monoclinic ZrY2CaP4 in P2/m, No. 10 was studied in ML-DFT (r2SCAN), where its cohesive energy (E_coh) equals 5.37 eV atom⁻¹. trigonal GeCO3 in P321, No. 150 was studied in ML-DFT (r2SCAN), where its sub-bandgap reflectance equals 0.075. Within ML-DFT (r2SCAN), CaLa8Sc2In4Ag2 in Pmc21 is found to have an Im ε_inter at ħω = 0.75 eV of 48.7. tetragonal CuZn3 in P4/nmm, No. 129 was studied in ML-DFT (r2SCAN), where its largest atom-resolved magnetic moment equals 0.214 μB. La2NiCaO6 in R-3 was studied in ML-r²SCAN+U, where its phonon free energy at 100 K equals 58.4 meV atom⁻¹. cubic CoFeVSb in F-43m, No. 216 was studied in ML-DFT (r2SCAN), where its 400–700 nm absorption cross section per volume of a sphere in water in the small-particle limit equals 8.49 μm²/μm³. Within ML-DFT (r2SCAN), Ca3Y3Hf2P8 in Imma is found to have a ρλ along the most favorable axis of 33.3 ×10⁻¹⁶ Ω m². orthorhombic VNbSc2O2 in Immm, No. 71 was studied in ML-DFT (r2SCAN), where its real part of the relative permittivity at 633 nm equals 3.0. monoclinic SnIrTi in Cm, No. 8 was studied in ML-DFT (r2SCAN), where its predicted minimum direct band gap equals 0.82 eV. Within ML-DFT (r2SCAN), orthorhombic SnNi4 in Fmmm, No. 69 is found to have a perceptual lightness L* of 81.1. Within ML-r²SCAN+rVV10, CaMn4Ag4Bi8Pd2 in I4/m is found to have a B/G of 3.62. Within ML-r²SCAN+rVV10, Imm2 SrSi6N8(110) on P-3m1 Ge2Sb2Te5(0001) is found to have an interface dipole Δ of 0.53 eV.